Predictions of a model fitted to DFT:

| Formula | Symmetry | System | Method | Work function φ [eV] |
|---|---|---|---|---|
| Zn11Gd3 | #71 | (101)-oriented surface | ML-r²SCAN | 3.91 |
| YPt6Cu | P4/mmm | (101) surface | ML-r²SCAN | 4.66 |
| CaThCoC2 | Cm | (023) surface | ML-r²SCAN | 2.79 |
| ScZr3N2 | P-3m1 | (20-21) surface | ML-r²SCAN | 3.37 |